Formula  Symmetry  Method  Result
Li1 O2 Rh1  R-3m  ML-DFT (r2SCAN)  electronic permittivity by r2SCAN 6.51
Nb5 Sc6(110) surface  Cmmm  ML-RPBE  adsorption energy of S by RPBE -3.58 eV